Estimates, from a fitted model

For each compound: ML-estimated static relative permittivity; ML-estimated T_m [K]; ML-estimated room-temperature thermal conductivity [W/(cm K)]; ML-estimated average volume per atom [Å³]
Ba4TbFe3O10 (Cm, no. 8): 19 1860 0.0218 15.73
Sr3Y3NbO10: 22 2349 0.0181 14.54
Li2Pr3Al5Te13: 15 1188 0.0071 29.9
Rb3Tl2Br5: 11 720 0.00470 38.0
TiFeReO6: 38 1499 0.0416 10.84
TaTiBS6: 28 1260 0.0323 19.77
TlHO2: 16 977 0.0358 11.61
DyTiNbO6: 27 2009 0.0221 12.03
GaO5TbTi: 23 1833 0.0289 12.04
RbLaFe4Mo6O18: 17 1534 0.0360 11.64
Ba2ZrMnO6: 30 2385 0.0412 13.54
MoNiWO6: 17 1704 0.0438 10.74
PRuO4: 8 1279 0.092 11.18
Y0.9Lu0.1PO4: 8 1911 0.082 11.98
HIO4: 6.6 398 0.0275 12.80
TbFe5PbO10: 24 1577 0.0355 12.08